crystal  symmetry  case  method  surface energy per unit area [J/m²]
Li$_2$InZn  Pmma  (101) facet  ML-DFT-r2SCAN  0.7
MgCu3  Pm-3m  (221) surface  ML-DFT-r2SCAN  1.4